# Neural-network predictions (not first-principles results)

With ML-r²SCAN, we obtain for AlIn2GaSe6 [Cmcm] a mean lattice thermal conductivity with one isotope of each element at 300 K by the Boltzmann equation in r2SCAN of 1.7 W/(m K).